Calculated results with some random noise added

| compound | symmetry | case | theory | remark | result |
|---|---|---|---|---|---|
| diamond (C) | - | Si-on-C substitution adjacent to the P-on-C substitution | approximate HSE06 | - | binding energy (attraction positive) for P_C(+1) + Si_C(0) → P_C–Si_C(+1) -1.67 eV |
| wurtzite ZnO | - | N_O-Si_Zn complex | approximate HSE06 | - | binding energy (positive if they attract) (N_O(-1) + Si_Zn(+2) → N_O–Si_Zn(+1)) 0.96 eV |
| bulk 2H-MoS2 | - | F on S's site next to Ti on Mo's site | approximate HSE06 | - | distance of the 0/-1 level below the conduction band 1.75 eV |
| rhombohedral LaAlO3 | - | complex of N at an O site and Si at an Al site | approximate HSE06 | - | ε(+4/+1) − E_V 1.59 eV |
| 4H-SiC | - | F_C substitutional defect immediately neighbouring a single F interstitial | approximate HSE06 | - | binding energy for E_F pinned at the valence band's top 3.2 eV |
| Hf0.5Zr0.5O2 in hafnia's polar orthorhombic form, with Hf and Zr in alternate (001) planes | - | Sr on Hf's site next to Ta on Hf's site | approximate HSE06 | - | ε(-2/-3) − E_V 5.06 eV |
| fluorite CaF2 | - | Be in interstitial configuration with charge +2 | approximate HSE06 | - | migration barrier (in all three dimensions) 1.4 eV |
| AlAs | - | interstitial Sn atom carrying total charge 0, zinc-blende | approximate HSE06 | - | migration energy (in all three dimensions) 0.83 eV |
| wurtzite GaN | P63mc | O-on-N substitution in the first coordination shell of one Si atom in place of a host Ga atom | approximate HSE06 | - | fixed-charge binding energy (q = 0) -1.16 eV |
| TiO2 | I41/amd | vacancy-mediated Zr diffusion, anatase, on Ti's site, paired with a vacancy of Ti, charge -4 | approximate r2SCAN | The r2SCAN search in 96 sites also met a path whose top is at only about 2.0 eV | kinetic barrier to long-range diffusion (in all three dimensions) 2.66 eV |
| zinc-blende CdTe | - | Cl-on-Te substitution in the first coordination shell of one As atom in place of a host Te atom | approximate HSE06 | the host may rearrange around As_Te–Cl_Te(+2); the host may rearrange around As_Te(+1) | pair binding energy for a Fermi level at the valence band's top -0.3 eV |
| monoclinic HfO2 | - | N_O substitutional defect in the first coordination shell of a single Cu interstitial | approximate HSE06 | the host may rearrange around N_O–Cu_i(-2) | binding energy (positive if they attract) (N_O(-1) + Cu_i(-1) → N_O–Cu_i(-2)) 0.12 eV |